Compound & Space group & Method & Remark & Result \\
\hline
NiAl(110) deposited on Si₂N₂O(010) & - & ML-r²SCAN+rVV10 & this method failed a lab check & ideal work of separation 1.91 J/m² \\
BaY₂BeO₅(011) surface & Pnma, no. 62 & ML-RPBE & - & RPBE-calculated oxygen adsorption energy ΔE_O* 1.48 eV \\